Calculated results with some random noise added

Formula  Space group  System  Method  Remark  Result
BAs  F-43m  Ge migration by the interstitial mechanism, zinc-blende, charge 0  approximate r2SCAN meta-GGA  -  migration barrier (in all three dimensions) 2.22 eV
corundum (Al2O3)  -  substitutional calcium impurity at the aluminum site paired with a substitutional gallium impurity at the aluminum site (Ca_Al–Ga_Al)  approximate HSE06 hybrid DFT  -  binding energy (positive if they attract) (Ca_Al(+2) + Ga_Al(0) → Ca_Al–Ga_Al(+2)) 0.05 eV
GeO2  P42/mnm  interstitial tin (Sn_i) diffusion, rutile, +2 charge state  approximate r2SCAN meta-GGA  r2SCAN's barrier changed by -0.31 eV from the smaller supercell to the larger, so it may not be converged in the cell's size; In r2SCAN, at the highest saddle, a mostly filled level lies 0.25 eV above the host's conduction edge, so with that method's gap the defect may not hold this charge there  migration barrier (within the (0 0 1) plane) 2.79 eV
4H-CSi  P63mc  substitutional magnesium impurity at the silicon site paired with a substitutional vanadium impurity at the silicon site  approximate HSE06 hybrid DFT  -  binding energy (positive if they attract) (Mg_Si(-1) + vanadium_Si(0) → Mg_Si–vanadium_Si(-1)) 1.33 eV
zinc-blende SiGe  F-43m  Sn on Ge's site next to interstitial H, an ordered alloy  approximate HSE06 hybrid DFT  Sn_Ge(0) can rearrange into a lower defect  binding energy (positive if they attract) (between neutral defects) 0.02 eV
Ge  -  interstitial bromine (Br_i) diffusion, +1 charge state  approximate r2SCAN meta-GGA  -  migration barrier (in all three dimensions) 1.79 eV
GaN  -  substitutional carbon impurity at the gallium site paired with a substitutional tin impurity at the gallium site (C_Ga–Sn_Ga)  approximate HSE06 hybrid DFT  -  binding energy (positive if they attract) (between neutral defects) 1.49 eV
monoclinic HfO2  -  substitutional scandium impurity at the hafnium site paired with a substitutional tantalum impurity at the hafnium site (Sc_Hf–Ta_Hf)  approximate HSE06 hybrid DFT  -  binding energy (positive if they attract) (Sc_Hf(-1) + Ta_Hf(-1) → Sc_Hf–Ta_Hf(-2)) -0.52 eV
β-Si3N4  P63/m  C on Si's site next to P on Si's site  approximate HSE06 hybrid DFT  -  binding energy (positive if they attract) (C_Si(-2) + P_Si(-1) → C_Si–P_Si(-3)) 0.81 eV
ZnS  F-43m  B migration by the interstitial mechanism, zinc-blende, charge -1  approximate r2SCAN meta-GGA  -  migration barrier (in all three dimensions) 0.17 eV
GaInO4Zn  P2/m  substitutional hafnium impurity at the indium site paired with the zinc vacancy (Hf_In–V_Zn), ordered alloy phase  approximate HSE06 hybrid DFT  the host may rearrange around Hf_In–v_Zn(+1)  transition level below conduction band (+1/-1) 1.78 eV
rutile SnO2  P42/mnm  Ta on Sn's site next to interstitial H  approximate HSE06 hybrid DFT  -  binding energy (positive if they attract) (Ta_Sn(+1) + H_i(+1) → Ta_Sn–H_i(+2)) -0.07 eV
sinoite (N2OSi2)  -  antisite nitrogen on the oxygen sublattice paired with antisite oxygen on the nitrogen sublattice (N_O–O_N)  approximate HSE06 hybrid DFT  -  binding energy (positive if they attract) (N_O(-1) + O_N(+1) → N_O–O_N(0)) 1.22 eV
BN  P63/mmc  interstitial nickel (Ni_i) diffusion, hexagonal, neutral  approximate r2SCAN meta-GGA  -  migration barrier (within the (0 0 1) plane) 0.25 eV
CaF2  Fm-3m  Cl migration by the vacancy mechanism, fluorite-type, on F's site, paired with a vacancy of F, charge +1  approximate r2SCAN meta-GGA  -  migration barrier (in all three dimensions) 0.35 eV
MoS2  P63/mmc  interstitial zirconium (Zr_i) diffusion, bulk 2H, neutral  approximate r2SCAN meta-GGA  In r2SCAN a form with the displaced host atom further from the guest, or the host further rearranged, lies up to 0.3 eV below the lowest compact form  migration barrier (within the (0 0 1) plane) 0.91 eV
O2Ti  P42/mnm  interstitial gold (Au_i) diffusion, rutile, +3 charge state  approximate r2SCAN meta-GGA  The test that the top is a first-order saddle didn't settle  migration barrier (along [0 0 1]) 0.31 eV
monoclinic O2Zr  P21/c  substitutional carbon impurity at the oxygen site paired with a substitutional carbon impurity at the oxygen site (C_O–C_O)  approximate HSE06 hybrid DFT  a level of C_O–C_O may be missing  transition level below conduction band (+2/+1) 1.75 eV
AlAs  -  hydrogen interstitial paired with a hydrogen interstitial (H_i–H_i)  approximate HSE06 hybrid DFT  -  binding energy (positive if they attract) (Fermi level at the conduction band's bottom) 0.02 eV
hexagonal La2O3  P-3m1  Sr on La's site  approximate HSE06 hybrid DFT  -  transition level above valence band (0/-1) 0.75 eV
monoclinic Ga2O3  -  substitutional lithium impurity at the gallium site paired with a substitutional nitrogen impurity at the oxygen site (Li_Ga–N_O)  approximate HSE06 hybrid DFT  Li_Ga–N_O(+5) has rearranged away from the named sites; the host may rearrange around Li_Ga–N_O(+5); Li_Ga–N_O(+5) may not be converged  binding energy (positive if they attract) (Li_Ga(+1) + N_O(+4) → Li_Ga–N_O(+5)) 3.67 eV
2H-WSe2  P63/mmc  Ta on W's site next to a vacancy of W  approximate HSE06 hybrid DFT  at or just beyond a band edge in HSE06  transition level above valence band (+1/0) -0.35 eV
O2Si  P3221  interstitial germanium (Ge_i) diffusion, α-quartz, neutral  approximate r2SCAN meta-GGA  r2SCAN's barrier changed by +0.38 eV from the smaller supercell to the larger, so it may not be converged in the cell's size; The lowest form's or the saddle's largest moves, in the smaller cell and then in HSE06, add up to over 0.8 Å, so HSE06's value is less sure  migration barrier (along [0 0 1]) 0.97 eV
HfZrO4  Pc  Mg on Hf's site next to a vacancy of O, an ordered alloy  approximate HSE06 hybrid DFT  the host may rearrange around Mg_Hf(0)  binding energy (positive if they attract) (between neutral defects) 7.02 eV
Y2O3  Ia-3  Ge migration by the vacancy mechanism, bixbyite, on Y's site, paired with a vacancy of Y, charge -2  approximate r2SCAN meta-GGA  -  migration barrier (in all three dimensions) 2.66 eV
diamond cubic Si  Fd-3m  Al on Si's site next to interstitial Si  approximate HSE06 hybrid DFT  Al_Si–Si_i(+1) has rearranged away from the named sites  binding energy (positive if they attract) (between neutral defects) 1.92 eV
bixbyite In2O3  -  substitutional molybdenum impurity at the indium site paired with a substitutional nitrogen impurity at the oxygen site (Mo_In–N_O)  approximate HSE06 hybrid DFT  -  binding energy (positive if they attract) (between neutral defects) 1.66 eV
O4SiZr  I41/amd  zirconium vacancy paired with a hydrogen interstitial (V_Zr–H_i)  approximate HSE06 hybrid DFT  v_Zr(-4) may not be converged  binding energy (positive if they attract) (Fermi level at mid-gap) 2.73 eV
SeZn  -  interstitial lithium (Li_i) diffusion, +1 charge state  approximate r2SCAN meta-GGA  -  migration barrier (in all three dimensions) 0.21 eV
cubic diamond (C)  -  hydrogen interstitial (H_i)  approximate HSE06 hybrid DFT  -  transition level above valence band (0/-1) 4.19 eV
2H-S2W  -  substitutional nitrogen impurity at the sulfur site paired with a substitutional nitrogen impurity at the sulfur site (N_S–N_S)  approximate HSE06 hybrid DFT  N_S–N_S(-2) has its parts in two layers  binding energy (positive if they attract) (N_S(-1) + N_S(-1) → N_S–N_S(-2)) 0.03 eV
OZn  -  substitutional fluorine impurity at the oxygen site paired with a substitutional magnesium impurity at the zinc site (F_O–Mg_Zn)  approximate HSE06 hybrid DFT  -  binding energy (positive if they attract) (F_O(+1) + Mg_Zn(0) → F_O–Mg_Zn(+1)) 0.13 eV